Output of a DFT surrogate for materials that may not exist (not calculations)

| crystal | space group | system | functional | remark | result |
|---|---|---|---|---|---|
| Cd2MgS3 | Cmc21 | S(i) center | ML-r2SCAN+rVV10 with HSE06 band edges | further charges may be stable | (1+/0) thermodynamic transition level below the conduction band edge 2.33 eV |
| Pt2Nb6NO | P1 | - | ML-r2SCAN | - | width of the hyperbolic region 0.000 eV |
| ordered Mg0.5Cd0.5Te | I-42d | - | ML-r2SCAN+rVV10 shifted to the HSE06 gap | - | ordinary refractive index at 589 nm 2.70 |
| Bi2HoS4Br | P4/mmm | - | ML-r2SCAN | - | bulk modulus of elasticity 43 GPa |
| Sn6ZnZr3TeO22 | P321 | - | ML-r2SCAN | - | predicted V(dE_g/dV) -7.75 eV |
| CuZn3Y4Si4 | C2/c | - | ML-r2SCAN | - | Re εr at 633 nm wavelength 3.9 |
| CaZrSi2O7 | C2 | - | ML-r2SCAN | - | ionic contribution to the dielectric constant 8.5 |
| La2SiO4Se | Pbcm | - | ML-r2SCAN+SOC | - | valence-band spin splitting 0.00 meV |
| Cs4AsO3 | R-3m | - | ML-r2SCAN+rVV10 | - | max. plasma freq. 1.07 eV |
| Ni3Sn4 | R-3m | - | ML-r2SCAN | - | minimum principal-axis bare plasma energy ħω_p,min 4.42 eV |
| PdNi3P2 | P-62m | - | ML-r2SCAN | - | second-order elastic constant C11 272 GPa |
| CoNdTeO6 | P312 | - | ML-r2SCAN+U | - | θD (from mean phonon frequency) 773 K |
| TaRu2Si | Pmn21 | - | ML-r2SCAN+rVV10 | - | resistivity–mean free path product along the worst axis 55 ×10⁻¹⁶ Ω m² |
| W3Pd4P4 | Immm | - | ML-r2SCAN | - | bulk modulus of elasticity 208 GPa |
| Rh4Ca3Si4 | I-43m | - | ML-r2SCAN | - | density of states at the Fermi energy 0.364 per eV per atom |
| Pt4CuVY4La4 | P21/c | - | ML-r2SCAN | - | B/G 3.22 |